Estimates from a network trained on simulations for known or invented materials (not calculations).

[ML-HSE] RuGeSe in P21/c, (100) surface, from the bulk band edges: IP = 5.4 eV
[ML-r2SCAN+rVV10] RbCuCl2 in #166, (0001)-oriented surface, from the bulk band edges: IP = 5.2 eV
[ML-r2SCAN+rVV10] LiSmS2 in #141, (001)-oriented surface, from the bulk band edges (remark: 4f levels left out): IP = 5.3 eV
[ML-HSE] Ba2Nb2O7 in #10, (100)-oriented surface, from the bulk band edges: IP = 6.1 eV
[ML-HSE] Ti9Tl16Te42Au6Se5 in #61, (001)-oriented surface, from the bulk band edges: IP = 5.1 eV
[ML-HSE] Rb3LaP2S8 in #4, (10-1)-oriented surface, from the bulk band edges: IP = 5.2 eV
[ML-HSE] Ca3Ga3N5 in #2, (101)-oriented surface, from the bulk band edges: IP = 3.7 eV
[ML-r²SCAN] barium diselenide in #205, (110)-oriented surface, from the bulk band edges: IP = 4.5 eV
[ML-HSE] ordered Ga0.25Al0.75P in #31, (010)-oriented surface, from the bulk band edges: IP = 6.0 eV
[ML-HSE] Na3FeMo2O9 in #4, (001)-oriented surface, from the bulk band edges: IP = 7.7 eV
[ML-HSE] LaAlCO in #38, (011)-oriented surface, from the bulk band edges: IP = 3.4 eV
[ML-r²SCAN] cubic zinc dioxide, (100)-oriented surface, from the bulk band edges: IP = 5.6 eV
[ML-HSE] iron disilicide in #70, (001)-oriented surface, from the bulk band edges: IP = 4.6 eV
[ML-HSE] Mg2Hg2TeSe3 in #5, (101)-oriented surface, from the bulk band edges: IP = 6.2 eV
[ML-HSE] SrSnP3O2N5 in P21/c, (001) surface, from the bulk band edges: IP = 5.8 eV
[ML-r2SCAN+U] Ce3HfO8 in #221, (111)-oriented surface, from the bulk band edges: IP = 6.8 eV
[ML-r²SCAN] TiV2MoO6 in #146, (10-14)-oriented surface, from the bulk band edges: IP = 4.3 eV
[ML-HSE] ordered Ge0.75Si0.25O2 in #145, (02-21)-oriented surface, from the bulk band edges: IP = 9.9 eV
[ML-HSE] MnSi2B12 in #62, (001)-oriented surface, from the bulk band edges: IP = 5.6 eV
[ML-HSE] AgZn2AlSe4 in #121, (001)-oriented surface, from the bulk band edges: IP = 6.1 eV
[ML-r2SCAN+rVV10] Sr5Sn2HgAs8 in #55, (010)-oriented surface, from the bulk band edges: IP = 2.9 eV
[ML-HSE] K6Ge2O7 in P21/c, (13-3) surface, from the bulk band edges: IP = 4.9 eV
[ML-HSE] LaSeCl in P4/nmm, (101) surface, from the bulk band edges: IP = 6.5 eV
[ML-HSE] Cs8La2CdTeSe7 in #63, (010)-oriented surface, from the bulk band edges: IP = 3.3 eV
[ML-r²SCAN] H31C25N10Cl3O9 in #2, (1-11)-oriented surface, from the bulk band edges: IP = 5.8 eV
[ML-HSE] Sr2NbVO6 in #141, (111)-oriented surface, from the bulk band edges: IP = 4.4 eV
[ML-HSE] TlBa2BiAsF5 in P3m1, (01-16) surface, from the bulk band edges: IP = 3.5 eV
[ML-r2SCAN+U] Na2V3O8 in #100, (110)-oriented surface, from the bulk band edges: IP = 5.7 eV
[ML-HSE] Gd3CoO6 in #2, (1-10)-oriented surface, from the bulk band edges: IP = 6.5 eV
[ML-r²SCAN] zinc tantalate in #44, (110)-oriented surface, from the bulk band edges: IP = 7.5 eV
[ML-r²SCAN] YPS in #62, (001)-oriented surface, from the bulk band edges: IP = 5.6 eV
[ML-HSE] GeSi2 in #164, (0001)-oriented surface, from the bulk band edges: IP = 4.9 eV